HgSnK2Te2S2 [Pm], point defect Hg_{i} | ML-r2SCAN+rVV10 with HSE06 band edges (remark: further charges may be stable) | transition level above valence band (+1/0) 1.1 eV
lithium perrhenate (LiReO4) [C2/m], (001) surface | ML-LDA | ionization energy 8.4 eV
Cu2KTe2 [Pm] | ML-PBEsol | bulk modulus 31 GPa
Rb3TeO4F [P-43m], (100) surface | ML-r2SCAN+rVV10 | ionization energy 5.1 eV
Al0.875Ga0.125As/AlAs0.3125P0.6875 on GaP(001) | ML-HSE06+SOC (remark: this method failed a lab check) | hole barrier from the first layer into the second 0.5 eV
ML WSe2 contacted by 1T-TaS2 | ML-r2SCAN+rVV10 with HSE06 band edges (remark: this method failed a lab check) | electron barrier 1.5 eV
Pr5As2O10Cl [C2/m] | ML-HSE06 | electronic permittivity 4.0
NiGe3P4 [I-42m] | ML-r2SCAN | formation energy -0.1 eV/atom
Nd2O2Se(0001)/BAs(111)B interface | ML-r2SCAN+rVV10 with HSE06 band edges (remark: 4f levels left out) | valence offset (film less substrate) -1.6 eV
SrRuO3 [Pnma], Ru and Sr on each other's sites, charge: 0 | ML-r2SCAN | energy to exchange two nearby atoms 4.8 eV
amorphous SiO2/HfO2 with an oxide layer of 75% Ca and 25% Tm | ML-r2SCAN (remark: a learned potential made the glass; this method failed a lab check; the HfO2 is largely crystalline) | threshold shift -0.74 V
Re4VTa3Ce8N24 [Cmmm] | ML-r2SCAN, quasi-harmonic to first order | mean linear thermal expansion at 300 K by r2SCAN 8 10⁻⁶/K